Machine-learning estimates, not calculations

ML-predicted HSE06 gives the Cr$_{i}$–Fe$_{i}$ center in diamond cubic Si (remark: shallow levels aren't counted) a transition level above valence band (+2/+1) of 0.43 eV.

ML-predicted HSE06 gives the Li$_{i}$–N$_{i}$ center in cubic GaAs (remark: shallow levels aren't counted) a transition level above valence band (+1/0) of 0.19 eV.

ML-HSE06 gives the Sc$_{Al}$–Ni$_{i}$ center in 2H-AlN (remark: shallow levels aren't counted) a transition level above valence band (+1/0) of 2.54 eV.

estimated HSE06 gives the Be$_{Ga}$–Cu$_{Ga}$ center in wurtzite GaN (remark: shallow levels aren't counted) a transition level above valence band (+1/0) of 0.09 eV.

ML-predicted HSE06 gives the Li$_{i}$–Na$_{i}$ center in ferroelectric orthorhombic HfO$_2$ (remark: shallow levels aren't counted) a transition level above valence band (0/-2) of 5.72 eV.

estimated HSE06 gives the Mg$_{C}$–O$_{i}$ center in 4H-SiC (remark: shallow levels aren't counted) a transition level above valence band (+1/0) of 1.12 eV.

ML-HSE06 gives the Ca$_{Y}$–La$_{Y}$ center in bixbyite Y$_2$O$_3$ (remark: shallow levels aren't counted) a transition level above valence band (+1/0) of 0.54 eV.

ML-predicted HSE06 gives the Na$_{Si}$–Y$_{Si}$ center in ZrSiO$_4$ (I4$_1$/amd) (remark: shallow levels aren't counted) a transition level above valence band (0/-1) of 1.48 eV.

ML-predicted HSE06 gives Br on O's site next to Nb on La's site in hexagonal La2O3 (P-3m1) (remark: shallow levels aren't counted) a transition level above valence band (+5/+3) of 0.35 eV.

ML-estimated HSE06 gives Lu on Si's site next to a vacancy of Si in β-Si3N4 (P63/m) (remark: shallow levels aren't counted) a transition level above valence band (0/-1) of 1.34 eV.

ML-estimated HSE06 gives the Cl$_{O}$–Zn$_{Sn}$ center in rutile SnO$_2$ (remark: shallow levels aren't counted) a transition level above valence band (0/-1) of 1.17 eV.

surrogate HSE06 predicts that the I$_{O}$–O$_{i}$ center in Si$_2$N$_2$O (Cmc2$_1$) (remark: shallow levels aren't counted) has a transition level above valence band (0/-1) of 2.46 eV.

estimated HSE06 predicts that a pair made of a Cu atom occupying a Si lattice site and vanadium at an interstitial site in HfSiO$_4$ (I4$_1$/amd) (remark: shallow levels aren't counted) has a transition level above valence band (+1/0) of 2.7 eV.

ML-estimated HSE06 predicts that the Cu$_{Zr}$–Zn$_{Zr}$ center in baddeleyite (ZrO$_2$) (remark: shallow levels aren't counted) has a transition level above valence band (-1/-2) of 1.46 eV.

surrogate HSE06 gives the Ag$_{In}$–N$_{O}$ center in bixbyite In$_2$O$_3$ (remark: shallow levels aren't counted) a transition level above valence band (+1/0) of 2.34 eV.

ML-predicted HSE06 gives the Ba$_{B}$–Ta$_{B}$ center in cubic BAs (F$\bar{4}$3m) (remark: shallow levels aren't counted) a transition level above valence band (+1/0) of 1.13 eV.